crystal  space group  case  theory  E_m [eV]
rhombohedral ErBiO3  R3c  Bi_i migration, ion charge: 2, path: the easiest  ML-r²SCAN on a learned potential's paths  0.57
MgIn2  I41/amd  In migration by the vacancy mechanism, path: the easiest  ML-r²SCAN on a learned potential's paths  0.27
monoclinic AgCdGaSe3  Cm  migration of the Ag vacancy, ion charge: 1, path: the easiest  ML-r²SCAN+rVV10 on a learned potential's paths  0.58
orthorhombic CaZnSiO4  Cmcm  migration of the Ca vacancy, ion charge: 2, path: the easiest  ML-HSE06 on a learned potential's paths  1.08